Machine-learning estimates, not calculations

formula & functional & remark & work of separation W_sep [J/m2] \\
\hline
P63/mmc TlInS2(0001) on P-3m1 BaMg2As2(0001) & ML-r2SCAN+rVV10 & - & 0.32 \\
Cu2CdSiTe4 (001) [I-42m]/CaBr2 (010) [Pnnm] interface & ML-r2SCAN+rVV10 & - & 0.26 \\
K (110) on MgF2 (110) & ML-r2SCAN+rVV10 & this method failed a lab check: a work of adhesion's change between two substrates & 0.43 \\
Cr3C2 (001) [Pnma]/Co2AlSi2 (0001) [P-3m1] interface & ML-r2SCAN+rVV10 & - & 3.9 \\
Au (111) [Fm-3m]/Mg3Nb6O11 (10-10) [P-3m1] interface & ML-r2SCAN+rVV10 & this method failed a lab check: work of separation & 1.49 \\
ZrCoBi (100) [F-43m]/AgGaSe2 (101) [I-42d] interface & ML-r2SCAN+rVV10 & - & 1.45 \\
I4/m Ti5Te4(110) on P-6m2 NbN(10-12) & ML-r2SCAN+rVV10 & - & 1.98 \\
Mo2GaC (0001) [P63/mmc]/CuGaS2 (101) [I-42d] interface & ML-r2SCAN+rVV10 & this method failed a lab check: work of separation & 2.63 \\
YbHg (110) [Pm-3m]/TiAl3 (001) [I4/mmm] interface & ML-r2SCAN+rVV10 & - & 2.34 \\
Fm-3m NbC(100) on I4/mmm Bi2O2Se(103) & ML-r2SCAN+rVV10 & this method failed a lab check: work of separation & 1.1 \\
NiTe2 (0001) [P-3m1]/LaPb3 (110) [Pm-3m] interface & ML-r2SCAN+rVV10 & - & 1.1 \\
Ti3O (0001) [P-31c]/PtCoO2 (0001) [R-3m] interface & ML-r2SCAN+rVV10 & - & 8.54 \\